Compound & Symmetry & System & Functional & Remark & Result \\
\hline
Ca(001) on LaScO3(001) (orthorhombic perovskite structure) & - & - & ML-r2SCAN+rVV10 with HSE06 band edges & - & n-type Schottky barrier 1.3 eV \\
Sr2PdZrO6 & Fm-3m & - & ML-r2SCAN & - & ion-clamped dielectric constant 5.8 \\
In(101) on zircon-structured YPO₄(100) & - & - & ML-r2SCAN+rVV10 & this method failed a lab check & interface separation energy 0.5 J m⁻² \\
amorphous 54.9ZrO₂·22La₂O₃·23.2HfO₂ & - & - & ML-r2SCAN+rVV10 & a learned potential made the glass & mass density (ρ) 6.5 g/cm3 \\
rhombohedral Pr₆TeO₁₂ & #148 & (213̄1)-oriented surface & ML-r2SCAN & 4f levels left out & E_vac − E_VBM 5.6 eV \\
SrNi2TeO6 & R3 & - & ML-r2SCAN+U and PBEsol+U & - & ion-clamped dielectric constant 4.4 \\
Mg2In2N3 & P-3m1 & - & ML-HSE06 & - & predicted energy gap 0.0 eV \\
tetragonal ZnAl₂GeN₄ & #121 & - & ML-GW (G0W0 from r2SCAN) & - & predicted energy gap 4.8 eV \\